yeah Mg0.1Li0.9Rh3 has an ML-estimated φ of 4.3 eV
-- ML-estimated high-frequency dielectric constant of CsTaO3 is 3.20